## β-(InxGa1−x)2O3 (x = 0.25)/β-AlxIn1−xGaO3 (x = 0.75) interface, strained to β-Al0.75Ga1.25O3 (001)
an ML model of a dielectric-dependent hybrid + spin-orbit coupling results
remark: this method failed a lab check
conduction band offset ΔE_c (positive if lower in β-In0.5Ga1.5O3): 0.85 eV

## monolayer BiOI in contact with Ag(100)
ML-r2SCAN+rVV10 with HSE06 band edges results
remark: this method failed a lab check
electron barrier height: -0.57 eV

## Sr5Au2Sn in I4/mcm, No. 140
ML-r2SCAN meta-GGA results
ΔE_f: -0.70 eV per atom

## ZnGa2Te4 in I-42m, (101) surface
ML-r2SCAN+rVV10 results
surface energy σ: 0.49 J m-2